Learned estimates of DFT results (not first-principles results).

an ML model of a learned potential predicts that (Al2O3)0.554(SiO2)0.347(La2O3)0.099 glass has a density (d) of 3.3 g/cm^3.
an ML model of a dielectric-dependent hybrid+SOC gives YScO3/CaZrO3 on PbTiO3(001) (remark: this method failed a lab check) a valence band offset Ev(YScO3) − Ev(CaZrO3) of 0.6 eV.
ML-r2SCAN gives the (110) Pt3Sn surface (I4/mmm, tetragonal) a work function of 4.9 eV.
ML-r2SCAN predicts that a neutral missing selenium atom (VSe) in Ca4Al2Sb2Se3 (R-3m, rhombohedral) (Se-rich) has an E_f of 5.3 eV.